Estimated by a model fitted to DFT

Compound  Symmetry  Case  Theory  Remark  Result
m-HfO₂  -  defect pair of a Mo substitutional on Hf and a vacancy on the O sublattice  estimated DFT-HSE06  shallow levels aren't counted  transition level above valence band (+4/+3) 1.99 eV
wurtzite AlN  P63mc  vacancy of N next to a vacancy of N  surrogate DFT-HSE06  shallow levels aren't counted  transition level above valence band (+1/0) 3.74 eV